## P-3m1 MgI2(0001) on P21 Te2O5(001)
ML-r²SCAN+rVV10 results
remark: this method failed a lab check
work of separation W_sep: 0.2 J/m²

## P42/mnm TiO2(100) on P42/mnm SiO2(110)
ML-r²SCAN+rVV10 results
remark: this method failed a lab check
work of separation W_sep: 1.6 J/m²

## Pm-3m YMg(110) on Fd-3m MgIn2S4(100)
ML-r²SCAN+rVV10 results
remark: this method failed a lab check
work of separation W_sep: 2.7 J/m²

## rhombohedral cesium germanium iodide (11-20)/rhombohedral LaSb5O12 (10-14) stack
ML-r²SCAN+rVV10 results
remark: this method failed a lab check
work of separation W_sep: 0.4 J/m²